Formula, Method, Remark, Static dielectric constant ε0
Sn0.45Ga0.21Si0.18Mg0.16O1.735 glass, ML-DFT-r2SCAN, a learned potential made the glass, 11.4
Si43Te57 glass, ML-DFT-r2SCAN, a learned potential made the glass, 11.0
K0.46Si0.35Hf0.19O1.31 glass, ML-DFT-r2SCAN, a learned potential made the glass, 8.0
In0.76Zn0.18Sn0.06O1.44 glass, ML-DFT-r2SCAN, a learned potential made the glass, 15.7
W0.81Bi0.19O2.715 glass, ML-DFT-r2SCAN, a learned potential made the glass, 13.5
Hf0.41Al0.3Lu0.22Si0.07O1.74 glass, ML-DFT-r2SCAN, a learned potential made the glass, 13.7
Ge20S58Se5Te17 glass, ML-DFT-r2SCAN, a learned potential made the glass, 8.3
amorphous Ag oxynitride with 22% N, ML-DFT-r2SCAN, a learned potential made the glass, 19.0
"SiMgOxNy glass (Si:Mg = 72:28, O:N = 74:26)", ML-DFT-r2SCAN, a learned potential made the glass, 6.93
Ge47S37Si16 glass, ML-DFT-r2SCAN, a learned potential made the glass, 14.3
As7Ge28Te65 glass, ML-DFT-r2SCAN, a learned potential made the glass, 26.0
"SiHfBOxNy glass (Si:Hf:B = 50:34:16, O:N = 55:45)", ML-DFT-r2SCAN, a learned potential made the glass, 10.5
Ti0.6Zr0.21Si0.11Hf0.08O2 glass, ML-DFT-r2SCAN, a learned potential made the glass, 22.8
S29Se18Si53 glass, ML-DFT-r2SCAN, a learned potential made the glass, 7.6
amorphous Si67B21K12 oxide, ML-DFT-r2SCAN, a learned potential made the glass, 4.49
Hf0.74Si0.19Ti0.07O2 glass, ML-DFT-r2SCAN, a learned potential made the glass, 15.5
amorphous Ge34Te41Se25, ML-DFT-r2SCAN, a learned potential made the glass, 18.2
In0.73Sn0.14Zn0.13O1.505 glass, ML-DFT-r2SCAN, a learned potential made the glass, 15.8
amorphous Ta50Lu28Al22 oxide, ML-DFT-r2SCAN, a learned potential made the glass, 14.9
Ge33S19Se48 glass, ML-DFT-r2SCAN, a learned potential made the glass, 7.6
amorphous W55As19Ga13Zn13 oxide, ML-DFT-r2SCAN, a learned potential made the glass, 9.3
La0.42Zr0.3Hf0.28O1.79 glass, ML-DFT-r2SCAN, a learned potential made the glass, 23.2
Hf0.86In0.14O1.93 glass, ML-DFT-r2SCAN, a learned potential made the glass, 18.8
Si0.7Li0.26Ba0.04O1.57 glass, ML-DFT-r2SCAN, a learned potential made the glass, 5.49